Values estimated by a neural network for possibly hypothetical materials (not first-principles results):

Within ML-r2SCAN+rVV10, amorphous Ge30Sb14Se52Te4 (remark: a learned potential made the glass) is found to have an elastic modulus (E) of 22.2 GPa.